* In₄AuRh₂ [No. 166]: ML-r2SCAN+rVV10 shear elastic modulus 29.9 GPa
* interface of LaScO₃ with KTaO₃ on LaInO₃(001): an ML model of a dielectric-dependent hybrid + spin-orbit coupling (remark: this method failed a lab check) valence band offset Ev(LaScO₃) − Ev(KTaO₃) -0.14 eV
* amorphous Y46Si44Ti10 oxynitride with 17% N: ML-r2SCAN (remark: a learned potential made the glass) predicted bandgap with tail states 2.81 eV
* SbPO₄·2H₂O [No. 14]: ML-r2SCAN+U (remark: without LO-TO splitting) maximum zone-center phonon frequency (no LO-TO splitting) 3715 1/cm
* Mg₂CuO₃ [No. 11], (1 0 -1)-oriented surface: ML-r2SCAN+rVV10 IP 4.69 eV
* C₂₃H₁₅BrO [No. 4]: ML-r2SCAN heat of formation 0.01 eV atom⁻¹
* Al₃V [No. 139], v(Al) migration, path: the easiest: ML-r2SCAN on a learned potential's paths migration barrier Em 1.06 eV
* Sr2InBiP [P21/m]: ML-r2SCAN, from the Fermi surface ⟨ωp⟩ 2.50 eV
* Y3InTe6 [P21212]: ML-r2SCAN+rVV10, averaged at 300 K average hole effective mass 0.61 m_0
* BeFeSi₂ [No. 71]: ML-r2SCAN bulk elastic modulus 177 GPa
* VCu₂RbS₄ [No. 40], point defect Br(S), in the growth that favours it most: ML-r2SCAN with HSE06 band edges (remark: further charges may be stable) ΔHf (EF = E_VBM + Eg/2) 1.01 eV
* PtBiCa₂O₆ [No. 11]: ML-HSE06 predicted Eg 0.03 eV
* Ba(N3)Cl [P-6m2]: ML-PBE0 high-frequency dielectric constant 2.69
* KTlBr4 [C2/m]: ML-r2SCAN+rVV10 hole mass 2.40 m_0
* ZnGeTe4 [Cmcm]: ML-r2SCAN+rVV10 heat of formation -0.08 eV atom⁻¹
* melt-quenched amorphous Nb₁₈.₉Ge₄.₉W₄.₉O₇₁.₄: ML-r2SCAN with HSE06's shift (remark: a learned potential made the glass; this method failed a lab check) predicted optical band gap (Tauc) 4.13 eV
* RhTi₉Sc₈Si₃₆ [No. 166], (01-15)-oriented surface: ML-PBEsol surface energy γ 1.69 J/m²
* Mg6Al5ZnIn15 [Imma], (011) surface: ML-r2SCAN oxygen adsorption energy calculated with the r²SCAN functional -1.32 eV
* Co₃MnSi₄ [No. 6], (0 0 1)-oriented surface: ML-RPBE RPBE ΔE_ads(*N) -0.05 eV
* melt-quenched amorphous GeAsTeSe (atomic ratio Ge:As:Te:Se = 17:20:26:37): ML-r2SCAN+rVV10 (remark: a learned potential made the glass) formation energy E_f -0.04 eV atom⁻¹
* Re (0001)/Si₂N₂O (010) (sinoite type): ML-r2SCAN+rVV10 with HSE06 band edges electron injection barrier 4.10 eV
* interface of SiGe (Ge fraction 0.46875) with SiGe (Ge fraction 0.0625) on GaAs(001): ML-HSE06 + spin-orbit coupling (remark: this method failed a lab check) valence band offset Ev(Si₀.₅₃₁₂₅Ge₀.₄₆₈₇₅) − Ev(Si₀.₉₃₇₅Ge₀.₀₆₂₅) 0.21 eV
* VSnCsO₅ [No. 15]: ML-r2SCAN heat of formation -2.23 eV atom⁻¹
* Hf5Si3 on Si(001), with segregated Sb: ML-r2SCAN with HSE06 band edges (remark: this method failed a lab check) electron injection barrier 0.29 eV
* Mg₂O₆B₂C₅ [No. 97]: ML-r2SCAN shear elastic modulus 41.8 GPa
* LiOCN [No. 160]: ML-r2SCAN optical dielectric constant calculated with r2SCAN 2.31
* Pt₂Y₄I [No. 221]: ML-r2SCAN+rVV10 predicted Eg 0.00 eV
* Zn₄Tl₄MgThSe₉ [No. 4], point defect Se(Zn), in the growth that favours it most: ML-r2SCAN with HSE06 band edges (remark: further charges may be stable) ΔHf (EF = E_VBM + Eg/2) 1.24 eV
* film of F-43m GaP (110) on R-3m YOF (0001): ML-r2SCAN+rVV10 with HSE06 band edges valence band offset Ev(GaP) − Ev(YOF) 3.00 eV
* amorphous Ge32As21Te47: ML-r2SCAN+rVV10 (remark: a learned potential made the glass) mass density 5.29 g cm⁻³
* HfMnY₂O₆ [No. 8]: ML-r2SCAN+U hole mass 10.8 m_0
* Sc8Al3Ga [P63]: ML-r2SCAN heat of formation -0.39 eV atom⁻¹